{"formula": "LaSiO3F", "sg": "P-62c", "xc": "ML-DFT (r2SCAN)", "centre of the most intense infrared absorption band [cm⁻¹]": 901}
{"formula": "NpCrIn2Rh2F12", "sg": "C2/c", "xc": "ML-r2SCAN+U and HSE06", "centre of the most intense infrared absorption band [cm⁻¹]": 443}
{"formula": "Mg2Zn3CuMo2O12", "sg": "P21", "xc": "ML-DFT (r2SCAN)", "centre of the most intense infrared absorption band [cm⁻¹]": 594}
{"formula": "CaSc2F8", "sg": "P2/m", "xc": "ML-DFT (r2SCAN)", "centre of the most intense infrared absorption band [cm⁻¹]": 410}
{"formula": "monoclinic AgCuF₂ (silver copper fluoride)", "sg": "C2/m, monoclinic", "xc": "ML-DFT (r2SCAN)", "centre of the most intense infrared absorption band [cm⁻¹]": 380}
{"formula": "cubic Tl₉In₆Ga₅P₂₀ (thallium indium gallium phosphide)", "sg": "P-43m, cubic", "xc": "ML-DFT (r2SCAN)", "centre of the most intense infrared absorption band [cm⁻¹]": 293}
{"formula": "triclinic C₂H₁₂F₆N₂Si₆P₂U₂", "sg": "P-1, triclinic", "xc": "ML-r2SCAN+rVV10 and HSE06", "centre of the most intense infrared absorption band [cm⁻¹]": 1233}
{"formula": "triclinic La₅Mg₈Ta₃Ti₂N₁₈", "sg": "P1, triclinic", "xc": "ML-DFT (r2SCAN)", "centre of the most intense infrared absorption band [cm⁻¹]": 481}